formula	space group	method	free-carrier plasma energy without interband screening [eV]
LaMgTi3In4Ag4Pd3	P3m1, trigonal	ML-r2SCAN meta-GGA	2.63
Ca2AgAl	P4/mmm, tetragonal	ML-r2SCAN meta-GGA	5.27
Sr3Ca3Cr4Ga12Pt2	Cmce, orthorhombic	ML-r2SCAN meta-GGA	1.98
Zn2Ag	P-3m1, trigonal	ML-r2SCAN meta-GGA	9.02
Ca12Pd6In	Im-3, cubic	ML-r2SCAN meta-GGA	2.29
Ba4Ru3C5	C2/m, monoclinic	ML-r2SCAN meta-GGA	2.22
Fe2CaPd3Sb4	P-4m2, tetragonal	ML-r2SCAN+rVV10	2.68
VFe2	P6_3/mmc, hexagonal	ML-r2SCAN meta-GGA	3.24
La6In3Sn4Ge3IrOs	P-62m, hexagonal	ML-r2SCAN meta-GGA	2.20
Y3Co4	R-3m	ML-r2SCAN meta-GGA	2.34
Au2MgPt4Ga	R-3m, rhombohedral	ML-r2SCAN meta-GGA	6.42
Y3Co4B4C3	I4/mmm, tetragonal	ML-r2SCAN meta-GGA	2.53
Ta4B8MoO	P3m1, trigonal	ML-r2SCAN meta-GGA	4.64
ScTi7Fe8	Pm-3m, cubic	ML-r2SCAN meta-GGA	3.88
ZrCrSe2N2	P-6m2, hexagonal	ML-r2SCAN+rVV10	1.60
Ba3In8Ga3Ru2C2	P31m, trigonal	ML-r2SCAN meta-GGA	2.93
Hf5Co2Ag	I4/mcm, tetragonal	ML-r2SCAN meta-GGA	2.24
Zr3Hf2NiAl3	P-62m, hexagonal	ML-r2SCAN meta-GGA	3.23
Ca2Ir3GaGe4	P-4m2	ML-r2SCAN meta-GGA	4.47
Pd3Se8	R-3, rhombohedral	ML-r2SCAN+rVV10	3.40
Sc2MgIr5B2	P4/mbm, tetragonal	ML-r2SCAN meta-GGA	3.45
m = 7 monophosphate tungsten bronze W7O17(PO4)2	-	ML-r2SCAN+U	2.29
La4Mg2Zn9Ga12Sn2	P-3	ML-r2SCAN meta-GGA	3.74
NbIr5Pt5Rh	Pmc2_1, orthorhombic	ML-r2SCAN meta-GGA	4.67